Surrogate-model predictions

- Hf0.5Zr0.5O2 in hafnia's polar orthorhombic form, with Hf and Zr in alternate (001) planes, nearest-neighbour configuration of substitutional O on the Zr site and the Hf_i defect: ML-predicted HSE06 (remark: shallow levels aren't counted) depth of the -4/-5 level below the CBM 0.11 eV
- quartz (SiO2) (P3221), C_i defect as a nearest neighbour of the Nb-on-Si substitution: ML-predicted HSE06 (remark: shallow levels aren't counted) 0/-1 level below the conduction band minimum 3.34 eV
- zinc-blende GaSb (F-43m), Ca on Ga's site next to Zn on Ga's site: ML-estimated HSE06 binding energy (attraction positive) for Ca_Ga(-1) + Zn_Ga(-1) → Ca_Ga–Zn_Ga(-2) -0.24 eV
- TaC (Fm-3m), Cu migration by the vacancy mechanism, rock-salt, on C's site, paired with a vacancy of C: estimated r2SCAN migration energy 3.79 eV
- wurtzite GaN, Fe on Ga's site next to Hf on Ga's site: estimated HSE06 pair binding energy for a Fermi level at the valence band's top 0.09 eV
- TiO2 (P42/mnm), interstitial Re diffusion, rutile, charge +1: ML-estimated r2SCAN long-range migration barrier 1.57 eV
- InP (F-43m), Ru atom at an interstitial site in charge state +3, zinc-blende: ML-predicted r2SCAN migration barrier 1.53 eV
- θ-Al2O3, Ba_Al with a neighbouring V_Al carrying total charge -4: ML-predicted r2SCAN diffusion barrier 2.98 eV